LiSbF₆ [R3̄, rhombohedral], selenium-on-fluorine substitution (Se_F) / ML-r2SCAN with HSE06 band edges (remark: further charges may be stable) / transition level ε(0/-) measured from the VBM 5.93 eV
CdTe [P6₃mc, hexagonal], antimony-on-tellurium substitution (Sb_Te) / ML-r2SCAN+rVV10 with HSE06 band edges (remark: further charges may be stable) / transition level ε(0/-) measured from the VBM 0.38 eV